Approximate values: calculated results with some random noise added.

For vacancy-mediated Si diffusion on the Ti sublattice in anatase TiO₂ (q=-4), approximate DFT (r2SCAN) gives the [1 0 0] migration barrier as about 2.25 eV.
Result for vacancy-mediated B diffusion on the C sublattice in diamond-cubic C (q=-1, unpaired electrons: 2), approximate hybrid DFT (HSE06) level, three-dimensional migration energy: about 4.12 eV.
With exchange and correlation described by approximate hybrid DFT (HSE06), the [0 0 1] migration barrier for migration of the Br interstitial in β-Si₃N₄ (q=-1) is about 0.1 eV.
Our approximate hybrid DFT (HSE06) estimate of the [0 1 0] migration barrier for migration of the Sn interstitial in ordered crystalline InGaZnO₄ (q=+4) (remark: In r2SCAN a form with the displaced host atom further from the guest, or the host further rearranged, lies up to 0.9 eV below the lowest compact form) is about 0.82 eV.
This section concerns migration of the Ta interstitial in diamond-cubic Ge (q=+2, unpaired electrons: 3), whose three-dimensional migration energy in approximate DFT (r2SCAN) is 1.37 eV.
In this work, the [0 1 0] migration barrier for migration of the P interstitial in θ-Al₂O₃ (q=+5) (remark: r2SCAN's barrier changed by +0.41 eV from the smaller supercell to the larger, so it may not be converged in the cell's size; In r2SCAN a form with the displaced host atom further from the guest, or the host further rearranged, lies up to 0.6 eV below the lowest compact form) at the approximate hybrid DFT (HSE06) level is 2.6 eV.
